# Neural-network predictions for known or invented materials

[ML-DFT (r2SCAN)] KLiTeO3·3H2O (space group P31c): static dielectric constant ε0 = 6.2
[ML-r2SCAN+rVV10] amorphous Zr50Lu50 oxynitride with 34% N (remark: a learned potential made the glass): density (d) = 7.5 g/cm^3
[ML-DFT (r2SCAN)] Rb2LiMgH14RhAu2 (space group P-43m): electron effective mass m* = 0.6 m_e
[ML-r2SCAN with HSE06 band edges] Ca2In contact on GaN(0001) (remark: this method failed a lab check): φBn = 1.1 eV
[ML-DFT (r2SCAN)] Ni2Ti3O8 (space group P63mc), neutral Ti monovacancy, Ti-rich growth conditions: energy of formation = 11.8 eV
[ML-hybrid DFT (HSE06)] Mn3SbO8 (space group P63mc): estimated bandgap = 0.7 eV
[ML-r2SCAN+rVV10] Na2MgZnSb2 (space group Ibam) (remark: without LO-TO splitting): top zone-centre optical mode = 262 cm-1
[ML-HSE06+SOC] InxAl1−xSb (x = 0.5)/InxAl1−xSb (x = 0.5625) heterojunction on CdTe(001) (remark: this method failed a lab check): hole barrier from In0.5Al0.5Sb into In0.5625Al0.4375Sb = 0.0 eV
[ML-r2SCAN+rVV10 with HSE06 band edges] 1L-WS2/NiAl(110) interface (remark: this method failed a lab check): φBn = 0.7 eV
[ML-DFT (r2SCAN)] Zr52Co34Hf5B9 metallic glass (remark: a learned potential made the glass; the modulus is about 15% above a fully relaxed glass's): E-modulus = 90 GPa
[ML-hybrid DFT (HSE06)] ZnS (space group F-43m), substitutional Li on the Zn site (remark: further charges may be stable): (1+/0) donor level above the valence band = 0.1 eV
[ML-r2SCAN+rVV10] a-(WO3)0.89(HfO2)0.11 (remark: a learned potential made the glass): energy of formation from the elements = -2.4 eV per atom